Rough figures, taken from calculations and perturbed at random

Formula	Space group	System	Theory	Remark	Result
zinc-blende SiGe	-	Sn on Ge's site next to interstitial H, an ordered alloy	approximate HSE06	Sn_Ge(0) can rearrange into a lower defect	reaction energy gain for Sn_Ge(0) + H_i(-1) → Sn_Ge–H_i(-1) 0.22 eV
diamond (C)	-	Ge_C-P_C pair	approximate HSE06	-	energy gain upon Ge_C(0) + P_C(+1) → Ge_C–P_C(+1) -1.62 eV
2H-WSe2	-	V_Se-H_i pair	approximate HSE06	-	binding energy (positive if they attract) (between neutral defects) 1.76 eV
ZrSiO4	I41/amd	single La atom replacing Zr immediately neighbouring the F-on-O substitution	approximate HSE06	-	binding energy for all-neutral constituents 6.35 eV
α-Al2O3	-	nearest-neighbor pair of magnesium replacing an aluminum atom and calcium on the aluminum site	approximate HSE06	-	binding energy (positive if they attract) (between neutral defects) 1.05 eV
4H-SiC	P63mc	Cl_C-V_Si pair	approximate HSE06	v_Si can rearrange into a lower defect	binding energy associated with Cl_C(+1) + v_Si(-1) → Cl_C–v_Si(0) 6.47 eV
m-HfO2	-	O monovacancy paired with Ca at a site normally held by Hf at nearest-neighbour distance	approximate HSE06	-	pair binding energy for a Fermi level at mid-gap 1.68 eV
beta-Si3N4	P63/m	Si on N's site next to interstitial O	approximate HSE06	Si_N–O_i can rearrange into a lower defect; the host may rearrange around O_i(-2)	pair binding energy for a Fermi level at the conduction band's bottom -0.06 eV
cubic BAs	F-43m	vacancy of As next to interstitial H	approximate HSE06	v_As–H_i(-1) can rearrange into a lower defect; v_As–H_i can rearrange into a lower defect; v_As(-1) can rearrange into a lower defect	binding energy (positive if they attract) (Fermi level at the conduction band's bottom) 3.19 eV
wurtzite GaN	-	C at a N site beside C in place of one N atom	approximate HSE06	-	energy lowering upon pairing, C_N(-1) + C_N(0) → C_N–C_N(-1) 0.58 eV
InGaZnO4	P2/m	F_i defect in the first coordination shell of F substituting for O, an ordered alloy	approximate HSE06	F_i can rearrange into a lower defect	pair binding energy at total charge +1 0.71 eV
A-type La2O3	-	Al in place of one La atom paired with substitutional Ge on the La sublattice	approximate HSE06	-	fixed-charge binding energy for Al_La(0) + Ge_La(-3) → Al_La–Ge_La(-3) 0.85 eV
monoclinic ZrO2	-	complex of Hf substituting for Zr and N on the O site	approximate HSE06	Hf_Zr–N_O(+5) may not be converged	binding energy (positive if they attract) (Hf_Zr(0) + N_O(+5) → Hf_Zr–N_O(+5)) -0.22 eV
rhombohedral LaAlO3	-	complex of substitutional Si on the Al sublattice and Sr in place of one La atom	approximate HSE06	-	binding energy (positive if they attract) (Si_Al(+1) + Sr_La(-1) → Si_Al–Sr_La(0)) 0.23 eV
α-quartz SiO2	P3221	C_Si substitutional defect and an interstitial O atom on neighbouring sites	approximate HSE06	the host may rearrange around C_Si–O_i(+2)	binding energy (Fermi level at the valence band's top) 1.23 eV
bixbyite In2O3	Ia-3	nearest-neighbor pair of a zirconium atom occupying an indium site and carbon in place of one oxygen atom	approximate HSE06	C_O–Zr_In(+7) may not be converged; C_O(+6) may not be converged	pair binding energy for a Fermi level at the host's own trapped hole's level -1.87 eV
β-Ga2O3	-	Ca at a Ga site paired with a Mg atom occupying a Ga site	approximate HSE06	-	binding energy (positive if they attract) (Ca_Ga(0) + Mg_Ga(0) → Ca_Ga–Mg_Ga(0)) -0.13 eV
wurtzite AlN	P63mc	Hf_Al substitution next to substitutional Y on the Al sublattice	approximate HSE06	-	binding energy of the neutral pair 0.09 eV
silicon	-	N substituting for Si next to a C_i interstitial	approximate HSE06	-	energy released by the reaction N_Si(+1) + C_i(0) → N_Si–C_i(+1) 3.51 eV
cubic ZnS	-	Ag_Zn-V_Zn complex	approximate HSE06	the host may rearrange around Ag_Zn–v_Zn(0); Ag_Zn–v_Zn can rearrange into a lower defect	binding energy, neutral complex from neutral partners 0.13 eV
Hf0.5Zr0.5O2 in hafnia's polar orthorhombic form, with Hf and Zr in alternate (001) planes	-	first-neighbour pair formed by the O monovacancy and N substituting for O	approximate HSE06	a level of N_O–v_O may be missing	energy gain upon N_O(-1) + v_O(0) → N_O–v_O(-1) 0.48 eV
zinc-blende GaAs	-	Be_Ga-Mg_Ga complex	approximate HSE06	-	E_B (neutral) 0.05 eV
diamond-cubic Ge	Fd-3m	Bi_Ge-H_i complex	approximate HSE06	-	binding energy (attraction positive) for Bi_Ge(+1) + H_i(-1) → Bi_Ge–H_i(0) 0.86 eV
hafnon, HfSiO4	-	N on O's site next to interstitial H	approximate HSE06	-	binding energy for E_F pinned at mid-gap 2.17 eV